Surrogate-model predictions for materials that may not exist

We ran ML-r2SCAN on InGaF6 in Fm-3m and found that its incompressibility is 110 GPa.
We ran ML-r2SCAN on Cl solute in Au at 750 K and found that its Gibbs free energy of grain boundary segregation is -0.51 eV.